Sc₃Mg₂Al (space group P3̄m1, No. 164) by ML-DFT (r2SCAN) -> cohesive energy with SOC 3.37 eV atom⁻¹
promethium(III) chloride (space group P6₃/m, No. 176) by ML-r²SCAN+rVV10 shifted to the HSE06 gap -> ordinary-ray index of refraction at a wavelength of 589 nm 1.95
BaNi₄P₂ (space group Cmmm, No. 65) by ML-DFT (r2SCAN) -> electronic density of states at the Fermi level N(EF) 0.79 per eV per atom
Cs₂NiO₃ (space group Cmcm, No. 63) by ML-r²SCAN+U -> volume scaling exponent of the magnetic moment 0.12
IrCrNiRu (space group Pmmm, No. 47) by ML-DFT (r2SCAN) -> maximum spin moment within an atomic sphere 2.23 μ_B
orthorhombic PtSi (100)/cubic GaAs (110) by ML-r²SCAN+rVV10 -> shortest nearest-neighbor distance across the interface 2.37 Å
Co₂TaTe₂ (space group Pnma, No. 62) by ML-DFT (r2SCAN) -> speed of sound (transverse waves) 1.70 km s⁻¹
PdHfFe4 (space group F-43m) by ML-DFT (r2SCAN) -> R(650 nm) 62.4 %
VHf2O6 (space group P42/mnm) by ML-r²SCAN+U -> ρ_calc 8.02 g/cm^3
cubic ZnFe₂O₄ (100)/tetragonal La₂O₂Te (103) by ML-r²SCAN+rVV10 -> interface dipole (ID) 1.87 eV
Rh₂ZrZn₆ (space group P6/mmm, No. 191) by ML-DFT (r2SCAN) -> Young's modulus 159 GPa
Cr2MnAs2 (space group C2/m), (110) surface by ML-r²SCAN+rVV10 -> azimuthally averaged tensile surface stress 0.84 N/m
Ba₄Zr₃In₃Pd₅ (space group P4/nmm, No. 129) by ML-DFT (r2SCAN) -> electronic density of states at the Fermi level N(EF) 0.678 per eV per atom
Sr2IrGe3Si4 (space group P-4m2) by ML-DFT (r2SCAN) -> lightness (L*) 78.2
VTi₃Ta₄ (space group Pmmm, No. 47) by ML-DFT (r2SCAN) -> R(550 nm) 45.5 %
La₂HfZr₃F₂₂ (space group C2/c, No. 15) by ML-DFT (r2SCAN) -> highest long-wavelength LO phonon frequency ωLO 660 cm^-1